Rough figures, taken from calculations and perturbed at random.

Modelling Sb on Si's site next to interstitial H in diamond cubic Si (Fd-3m) with approximate HSE06, one finds that the pairing energy (Fermi energy at the conduction band edge, isolated defects minus complex) is 1.00 eV.
With exchange and correlation described by approximate HSE06, the pairing energy (Fermi energy at the conduction band edge, isolated defects minus complex) for a S–Se defect pair (SSi–SeSi) in diamond cubic Si is about 2.12 eV.
The approximate HSE06 number for the pairing energy (Fermi energy at the conduction band edge, isolated defects minus complex) of a C–O defect pair (C_Si–O_i) in Si-I is 0.5 eV.
For a system consisting of an Al–B defect pair (AlGa–BGa) in α-GaN, the approximate HSE06 pairing energy (Fermi energy at the conduction band edge, isolated defects minus complex) is -0.1 eV.
At the approximate r2SCAN level, the pairing energy ((Al_Si–Al_Si)^2- formed from Al_Si^- + Al_Si^-, isolated defects minus complex) for an Al–Al defect pair (AlSi–AlSi) in c-Si is about -0.34 eV.
For a N–H defect pair (N_O–H_i) in rutile GeO2 (P4_2/mnm) (remark: N_O–H_i(+6) can rearrange into a lower defect; N_O–H_i(+6) may not be converged; the host may rearrange around N_O–H_i(+6); N_O(+5) can rearrange into a lower defect; N_O(+5) may not be converged; the host may rearrange around N_O(+5)), the pairing energy ((N_O–H_i)^6+ formed from N_O^5+ + H_i^+, isolated defects minus complex) at the approximate r2SCAN level of theory is about -1.2 eV.
The approximate r2SCAN result for the pairing energy ((V_Be–V_O)^4- formed from V_Be^2- + V_O^2-, isolated defects minus complex) of a beryllium–oxygen divacancy (VBe–VO) in wurtzite BeO (remark: v_Be–v_O(-4) is lower with its parts further apart; v_Be–v_O(-4) may not be converged) is about -1.59 eV.
Going by approximate HSE06, the pairing energy (Fermi energy at the valence band edge, isolated defects minus complex) for a B–vacancy defect pair (BBe–VBe) in wurtzite BeO (P6_3mc) should be -0.17 eV.
Based on approximate HSE06, the pairing energy (Fermi energy at the valence band edge, isolated defects minus complex) for an In–S defect pair (InGa–SAs) in ZB GaAs is estimated at about 0.26 eV.
For a Hf–N defect pair (HfAl–NO) in alpha-Al2O3 (R-3c) (remark: some electrons of Hf_Al(-2) may be the host's own), the approximate HSE06 pairing energy (Fermi energy at the conduction band edge, isolated defects minus complex) is about -0.4 eV.
What does approximate r2SCAN give for the pairing energy ((C_B–V_B)^- formed from C_B^+ + V_B^2-, isolated defects minus complex) of C on B's site next to a vacancy of B in BN (F-43m)? about 2.0 eV.
Turning to a B–H defect pair (B_Si–H_i) in sinoite (Si2N2O), the approximate HSE06 pairing energy ((B_Si–H_i)^0 formed from B_Si^- + H_i^+, isolated defects minus complex) amounts to 2.0 eV.
The approximate HSE06 functional places the pairing energy (Fermi energy at the valence band edge, isolated defects minus complex) for C on As's site next to N on As's site in zinc-blende GaAs (F-43m) at about -0.09 eV.
The value we adopt for the approximate HSE06 pairing energy ((Be_Ga–H_i)^0 formed from Be_Ga^- + H_i^+, isolated defects minus complex) of a Be–H defect pair (Be_Ga–H_i) in α-GaN is 1.9 eV.
The predicted pairing energy (Fermi energy at the conduction band edge, isolated defects minus complex) for an oxygen–zirconium divacancy (VO–VZr) in m-ZrO2 (remark: v_Zr can rearrange into a lower defect), using approximate HSE06, is about -0.01 eV.
